Estimated by a model fitted to DFT

Within ML-estimated HSE06, interstitial chlorine next to a cobalt interstitial in zinc-blende GaP (space group F-43m) (remark: shallow levels aren't counted) is found to have a transition level for +2/+1 relative to the VBM of 0.68 eV.
Within ML-estimated HSE06, the V_Zr-V_Zr complex in monoclinic ZrO2 (space group P21/c) (remark: shallow levels aren't counted) is found to have a ε(-1/-2) above the valence band maximum of 1.79 eV.
Within surrogate HSE06, Fe on In's site next to Fe on In's site in zinc-blende InP (space group F-43m) (remark: shallow levels aren't counted) is found to have a position of the -1/-2 level above the VBM of 1.08 eV.
Within estimated HSE06, the B_La-V_Al complex in rhombohedral LaAlO3 (space group R-3c) (remark: shallow levels aren't counted) is found to have a position of the +1/0 level above the VBM of 0.79 eV.
Within ML-estimated HSE06, Mo in place of one Ga atom paired with P substituting for Ga in β-Ga2O3 (remark: shallow levels aren't counted) is found to have a ε(+2/0) referenced to the valence band edge of 3.64 eV.
Interstitial Mn and the O monovacancy side by side in rock-salt MgO was studied in ML-estimated HSE06 (remark: shallow levels aren't counted), where its +1/0 level relative to the VBM equals 4.95 eV.
Within surrogate HSE06, Au on C's site next to O on C's site in 4H-SiC (remark: shallow levels aren't counted) is found to have a +1/0 level relative to the VBM of 1.63 eV.
Within estimated HSE06, the Ag_Si substitutional defect next to interstitial H in α-quartz SiO2 (space group P3221) (remark: shallow levels aren't counted) is found to have a thermodynamic charge transition level (0/-1) from the valence band of 2.16 eV.
C in place of one O atom next to F replacing an O atom in hexagonal La2O3 (space group P-3m1) was studied in ML-predicted HSE06 (remark: shallow levels aren't counted), where its transition level above valence band (+3/+1) equals 2.86 eV.
The Ca_Ga-Ga_N pair in wurtzite GaN (space group P63mc) was studied in estimated HSE06 (remark: shallow levels aren't counted), where its +4/+3 level relative to the VBM equals 0.47 eV.
Fe occupying one Zr site immediately neighbouring the Si_Zr substitutional defect in Hf0.5Zr0.5O2 in hafnia's polar orthorhombic form, with Hf and Zr in alternate (001) planes was studied in surrogate HSE06 (remark: shallow levels aren't counted), where its +1/0 charge-state transition energy above the VBM equals 0.99 eV.
Within estimated HSE06, Be on Si's site next to W on Si's site in zircon-type HfSiO4 (remark: shallow levels aren't counted) is found to have a (+1/0) level measured from the valence band maximum of 0.99 eV.
A N vacancy paired with a Be interstitial in wurtzite AlN was studied in ML-HSE06 (remark: shallow levels aren't counted), where its +1/0 thermodynamic level (from VBM) equals 3.98 eV.
Within ML-HSE06, Nb on the Si sublattice paired with a single Ti atom replacing Si at nearest-neighbour distance in sinoite (Si2N2O) (remark: shallow levels aren't counted) is found to have a ε(-2/-3) above the valence band maximum of 6.54 eV.
An aluminum-for-hafnium substitution adjacent to a vanadium interstitial defect in monoclinic hafnium(IV) oxide was studied in estimated hybrid DFT (HSE06) (remark: shallow levels aren't counted), where its acceptor ionization energy (0/-) equals 4.4 eV.
Within ML-predicted HSE06, Cu on Ga's site next to Zn on Ga's site in In0.5Ga0.5As, with In and Ga in alternate (001) planes (the real alloy is mostly random) (remark: shallow levels aren't counted) is found to have a thermodynamic 0/-1 level above the valence band of 0.11 eV.